Learned estimates of DFT results (not simulated directly):

At the ML-r2SCAN level, Zr2Ru3As2 (R3m) shows a ν of 0.31. According to ML-r2SCAN, Ti6CSe2 (P-62m) has a ν of 0.27. At the ML-r2SCAN level, CaSi2Ge (R-3m) shows a ν of 0.23. At the ML-r2SCAN level, Al2TeO6 (Pnnm) shows a ν of 0.23.